Neither calculated nor measured, every value below is a machine-learned model's estimate of what the named method would find. Some random noise has been added.

Using ML-estimated HSE06, we find that the overall cluster binding energy (all species neutral, positive when more stable than the fully separated parts) for a single SP3V defect in germanium is about 6.6 eV.
As for O on As's site next to Te on As's site in zinc-blende GaAs (F-43m), the binding energy (positive if they attract) (between neutral defects) with ML-estimated HSE06 comes out at about 0.6 eV.
The ML-estimated r2SCAN result for the segregation energy (energy change on moving the dopant from inside the semiconductor to its most stable interface site) of Sn on the Si sublattice located at the Si(100)/ZrIr2 boundary (remark: an idealized interface) is 0.01 eV.
System: Si (silicon) containing an interstitial Co atom attached to a dopant-vacancy complex of composition Bi3V; functional: ML-estimated HSE06; attachment energy (one extra neutral interstitial joining a neutral cluster, positive if bound): about 1.4 eV.
What does ML-estimated HSE06 give for the interstitial binding energy (relative to the existing neutral cluster and a distant neutral interstitial, positive if bound) of the SeV cluster in α-Ge with an extra Zr atom between lattice sites attached? 2.6 eV.
